Approximate values from a learned model for known or invented materials:

formula & theory & remark & zero-frequency dielectric constant \\
\hline
a-GeSiTeS (atomic ratio Ge:Si:Te:S = 42:11:16:31) & ML-r2SCAN & a learned potential made the glass & 17.1 \\
a-GaTeS (atomic ratio Ga:Te:S = 16:78:6) & ML-r2SCAN & a learned potential made the glass & 30.1 \\
a-La–Si–O (18.6 at.% La, 17.9 at.% Si and 63.6 at.% O) & ML-r2SCAN & a learned potential made the glass & 14.3 \\
a-Al–La–O–N (32.7 at.% Al, 10.9 at.% La, 38.3 at.% O and 18 at.% N) & ML-r2SCAN & a learned potential made the glass & 14.1 \\
a-Al–Zr–O (24.3 at.% Al, 13.1 at.% Zr and 62.6 at.% O) & ML-r2SCAN & a learned potential made the glass & 13.8 \\
amorphous Si68Cu14Fe13Na5 oxide & ML-r2SCAN & a learned potential made the glass & 5.41 \\
a-Sn–In–Si–Ti–O (16.7 at.% Sn, 8.7 at.% In, 4.9 at.% Si, 4.5 at.% Ti and 65.2 at.% O) & ML-r2SCAN & a learned potential made the glass & 14.3 \\
a-Al–Zr–Y–O (29.2 at.% Al, 7.7 at.% Zr, 1.5 at.% Y and 61.5 at.% O) & ML-r2SCAN & a learned potential made the glass & 11.8 \\
amorphous Zr86N9Al5 oxynitride with 5% N & ML-r2SCAN & a learned potential made the glass & 23.4 \\
a-Ta–La–O (18 at.% Ta, 14.8 at.% La and 67.2 at.% O) & ML-r2SCAN & a learned potential made the glass & 20.7 \\
amorphous Zr77Ca16Si7 oxide & ML-r2SCAN & a learned potential made the glass & 20.4 \\
a-Si–Ti–Al–P–O (13.6 at.% Si, 9.2 at.% Ti, 7.5 at.% Al, 3.7 at.% P and 66 at.% O) & ML-r2SCAN & a learned potential made the glass & 6.99 \\